Estimated by a model fitted to DFT

* film of Pt2B(10-10) on NaNO3(0001): ML-predicted r2SCAN+rVV10 (remark: this method failed a lab check: work of separation) separation work 0.53 J m⁻²
* film of Ti5Si4(001) on NbRu(110): ML-predicted r2SCAN+rVV10 separation work 4.25 J m⁻²
* interface between Cr(110) and Pd2Si(0001) (Fe2P type): ML-predicted r2SCAN+rVV10 (remark: this method has passed no lab check, and failed one on pairs that react) ideal work of separation (W_sep) 3.33 J m⁻²
* film of MnGa(001) on Ba3V2O8(01-15): ML-predicted r2SCAN+rVV10 (remark: this method failed a lab check: work of separation) separation work 1.3 J m⁻²
* film of β-W(100) on Lu2Ti2O7(100): ML-predicted r2SCAN+rVV10 (remark: this method failed a lab check: work of separation) separation work 2.02 J m⁻²
* film of NiMnSb(110) on SnS(100): ML-predicted r2SCAN+rVV10 (remark: this method failed a lab check: work of separation) separation work 0.9 J m⁻²
* P-6m2 MoP(10-11) on Pnma BaCeO3(001): ML-predicted r2SCAN+rVV10 (remark: this method failed a lab check: work of separation) separation work 1.88 J m⁻²
* Pnma HfSi(001) on I4/mmm Ca4Sb2O(001): ML-predicted r2SCAN+rVV10 (remark: this method failed a lab check: work of separation) separation work 0.99 J m⁻²
* film of SmRh(110) on Cu(111): ML-predicted r2SCAN+rVV10 separation work 2.89 J m⁻²
* film of tetragonal BaTiO3(100) on ThSe2(100): ML-predicted r2SCAN+rVV10 separation work 0.38 J m⁻²
* film of LaSb(100) on AlGaN2(010) [wurtzite (10-10)]: ML-predicted r2SCAN+rVV10 (remark: this method failed a lab check: work of separation) separation work 1.23 J m⁻²
* Pm-3m HoTl(111) on Cmce Ga(001): ML-predicted r2SCAN+rVV10 separation work 2.08 J m⁻²